Machine-learning estimates, not calculations

Q: What does ML-estimated HSE06 give for an interstitial Co atom in the first coordination shell of the Hf monovacancy in monoclinic HfO2 (remark: shallow levels aren't counted)?
A: The location of ε(+2/+1) above the valence band edge is 0.99 eV.

Task: estimate the estimated HSE06 result for the Lu_In substitutional defect adjacent to substitutional La on the In site in CuAu-I ordered InGaAs2 (an ordered alloy).
Answer: fixed-charge binding energy for La_In(0) + Lu_In(0) → La_In–Lu_In(0) -0.02 eV

Task: estimate the ML-predicted HSE06 result for a substitutional O impurity adjacent to a substitutional vanadium impurity in C in Fd-3m (remark: shallow levels aren't counted).
Answer: charge-state transition level (0/-) referenced to the VBM 3.4 eV

Q: What does ML-predicted HSE06 give for Cu at an interstitial site adjacent to Mo substituting for Zr in monoclinic ZrO2 (remark: shallow levels aren't counted)?
A: The transition level below conduction band (-2/-3) is 0.07 eV.